Properties predicted by machine learning for possibly hypothetical materials (not simulated directly):

When a crystalline RuN electrode on amorphous SiO2 is calculated with ML-r²SCAN (remark: a learned potential made the glass; this method failed a lab check), the effective work function (EWF) is 4.27 eV. We ran ML-r²SCAN on Ti3Y on amorphous SiO2 (remark: a learned potential made the glass; this method failed a lab check) and found that its effective work function (EWF) is 3.27 eV. We ran ML-r²SCAN on Ca3Cu on amorphous ZrO2 (remark: a learned potential made the glass; this method failed a lab check) and found that its effective work function (EWF) is 3.55 eV. When a Sb electrode on amorphous HfSiO4, with 7 interfacial O atoms per nm² is calculated with ML-r²SCAN (remark: a learned potential made the glass; this method failed a lab check), the effective work function (EWF) is 5.08 eV. When a Tl3V electrode on amorphous ZrO2 is calculated with ML-r²SCAN (remark: a learned potential made the glass; this method failed a lab check), the effective work function (EWF) is 3.92 eV. We ran ML-r²SCAN on a crystalline ScZnN2 electrode on amorphous ZrO2 (remark: a learned potential made the glass; this method failed a lab check) and found that its effective work function (EWF) is 3.89 eV. We ran ML-r²SCAN on Ti3Ta on amorphous ZrO2 (remark: a learned potential made the glass; this method failed a lab check) and found that its effective work function (EWF) is 3.78 eV. When Ba3Zr on amorphous SiO2 is calculated with ML-r²SCAN (remark: a learned potential made the glass; this method failed a lab check), the effective work function (EWF) is 2.82 eV. When a crystalline Mg3Mo electrode on amorphous SiO2 is calculated with ML-r²SCAN (remark: a learned potential made the glass; this method failed a lab check), the effective work function (EWF) is 3.37 eV. We ran ML-r²SCAN on a largely disordered AlPt electrode on amorphous Al2O3 (remark: a learned potential made the glass; this method failed a lab check) and found that its effective work function (EWF) is 4.23 eV. When a Co3Ti electrode on amorphous HfSiO4, with 4.5 interfacial O atoms per nm² is calculated with ML-r²SCAN (remark: a learned potential made the glass; this method failed a lab check), the effective work function (EWF) is 4.69 eV. When CdSc on amorphous Al2O3 is calculated with ML-r²SCAN (remark: a learned potential made the glass; this method failed a lab check), the effective work function (EWF) is 3.47 eV. When a crystalline Ti3MoC4 electrode on amorphous Al2O3, with 7 interfacial O atoms per nm² is calculated with ML-r²SCAN (remark: a learned potential made the glass; this method failed a lab check), the effective work function (EWF) is 4.47 eV. We ran ML-r²SCAN on a Tc3Ni electrode on amorphous HfO2 (remark: a learned potential made the glass; this method failed a lab check) and found that its effective work function (EWF) is 4.17 eV. We ran ML-r²SCAN on a crystalline Al3W electrode on amorphous ZrO2, with 4.5 interfacial O atoms per nm² (remark: a learned potential made the glass; this method failed a lab check) and found that its effective work function (EWF) is 3.69 eV. We ran ML-r²SCAN on Hf3Ta on amorphous HfO2 with 4.5 O/nm² between them (remark: a learned potential made the glass; this method failed a lab check) and found that its effective work function (EWF) is 3.55 eV.